Estimates for ideal, clean interfaces

cubic LaPb3(110) on a cubic SiC2N4(100) substrate by ML-predicted r2SCAN+rVV10 (remark: this method failed a lab check: work of separation) → ideal work of separation (W_sep) 1.3 J/m²
I-42d AgInSe2(101) on P42/mnm ZnF2(110) by ML-predicted r2SCAN+rVV10 → ideal work of separation (W_sep) 0.7 J/m²
Pm-3m RuAl(100) on P-3m1 Ni2In3(0001) by ML-predicted r2SCAN+rVV10 → ideal work of separation (W_sep) 3.6 J/m²
Cmcm LaRh(010) on I4/mmm TiAl3(001) by ML-predicted r2SCAN+rVV10 → ideal work of separation (W_sep) 2.4 J/m²
copper(001) in contact with ruthenium dioxide (110) (rutile structure) by ML-predicted r2SCAN+rVV10 (remark: this method has passed no lab check, and failed one on pairs that react) → separation work 2.1 J/m²
hcp osmium(0001) on an orthorhombic niobium monoboride (010) substrate by ML-predicted r2SCAN+rVV10 → ideal work of separation (W_sep) 5.4 J/m²
orthorhombic cobalt digermanide (201) on a hexagonal molybdenum mononitride (10-11) substrate by ML-predicted r2SCAN+rVV10 → ideal work of separation (W_sep) 2.9 J/m²
aluminum(111) in contact with Si-terminated trivanadium silicide (111) (A15 structure) by ML-predicted r2SCAN+rVV10 (remark: this method has passed no lab check, and failed one on pairs that react) → separation work 2.8 J/m²
Fm-3m Co2MnSi(211) on P63/mmc Ru(0001) by ML-predicted r2SCAN+rVV10 → ideal work of separation (W_sep) 4.6 J/m²
hexagonal LiPd(0001) on a pyrochlore bismuth ruthenate (111) substrate by ML-predicted r2SCAN+rVV10 → ideal work of separation (W_sep) 3.7 J/m²
cubic MgPd(100) on a cubic indium arsenide (100) substrate by ML-predicted r2SCAN+rVV10 (remark: this method failed a lab check: work of separation) → ideal work of separation (W_sep) 2.5 J/m²
C15 NdMg2(110) on a B2 TiTc(110) substrate by ML-predicted r2SCAN+rVV10 → ideal work of separation (W_sep) 2.9 J/m²
cubic BaNbO3(100) on an orthorhombic copper monotelluride (001) substrate by ML-predicted r2SCAN+rVV10 → ideal work of separation (W_sep) 1.2 J/m²
trigonal BaMg2As2(0001) on a cubic lanthanum aluminate (110) substrate by ML-predicted r2SCAN+rVV10 → ideal work of separation (W_sep) 1.1 J/m²
cubic zinc sulfide (110) on a tetragonal scandium vanadate (101) substrate by ML-predicted r2SCAN+rVV10 → ideal work of separation (W_sep) 0.6 J/m²
C2/m Pt3Si(10-1) on Fm-3m RbCl(100) by ML-predicted r2SCAN+rVV10 (remark: this method failed a lab check: work of separation) → ideal work of separation (W_sep) 0.6 J/m²
rhombohedral NaInS2(10-14) on an orthorhombic lanthanum chromite (001) substrate by ML-predicted r2SCAN+rVV10 → ideal work of separation (W_sep) 0.8 J/m²
Im-3m Cr(110) on P-4m2 AlInAs2(112) [zincblende (110)] by ML-predicted r2SCAN+rVV10 (remark: this method failed a lab check: work of separation) → ideal work of separation (W_sep) 2.4 J/m²
Pnnm Pd2B(110) on P63/mmc Ta2GaC(0001) by ML-predicted r2SCAN+rVV10 → ideal work of separation (W_sep) 4 J/m²
F-43m CuCl(111)A on P-421m BaSe3(100) by ML-predicted r2SCAN+rVV10 → ideal work of separation (W_sep) 1 J/m²
P213 RuGe(100) on P4/mbm KAlF4(001) by ML-predicted r2SCAN+rVV10 → ideal work of separation (W_sep) 0.3 J/m²
hexagonal lanthanum(0001) on a cubic Ca3BiN(100) substrate by ML-predicted r2SCAN+rVV10 (remark: this method failed a lab check: work of separation) → ideal work of separation (W_sep) 1.3 J/m²
I4/mcm Ta2Si(211) on Pmmn RuB2(001) by ML-predicted r2SCAN+rVV10 → ideal work of separation (W_sep) 4.5 J/m²
MAX-phase Ti2GaN(10-11) on a hexagonal hafnium(10-10) substrate by ML-predicted r2SCAN+rVV10 → ideal work of separation (W_sep) 3.6 J/m²
palmierite-type Ba3P2O8(0001) on an orthorhombic strontium zinc oxide (001) substrate by ML-predicted r2SCAN+rVV10 → ideal work of separation (W_sep) 0.6 J/m²
R-3m Ca2PI(10-14) on F-43m AlAs(110) by ML-predicted r2SCAN+rVV10 → ideal work of separation (W_sep) 0.6 J/m²
cubic iron(110) on an orthorhombic YCuS2(100) substrate by ML-predicted r2SCAN+rVV10 (remark: this method failed a lab check: work of separation) → ideal work of separation (W_sep) 1.7 J/m²
cubic boron nitride (110) on a chalcopyrite silver gallium telluride (101) substrate by ML-predicted r2SCAN+rVV10 → ideal work of separation (W_sep) 0.4 J/m²
AlB2-type ThNi2(10-10) on a rhombohedral NaHoS2(10-14) substrate by ML-predicted r2SCAN+rVV10 (remark: this method failed a lab check: work of separation) → ideal work of separation (W_sep) 1.8 J/m²
cubic lithium sulfide (110) on a mullite-type Bi2Al4O9(010) substrate by ML-predicted r2SCAN+rVV10 → ideal work of separation (W_sep) 0.4 J/m²
α-Al(111) on a cubic MgPd(100) substrate by ML-predicted r2SCAN+rVV10 → ideal work of separation (W_sep) 3.4 J/m²
hexagonal tungsten carbide (11-20) on a hexagonal AuSn(0001) substrate by ML-predicted r2SCAN+rVV10 → ideal work of separation (W_sep) 2.8 J/m²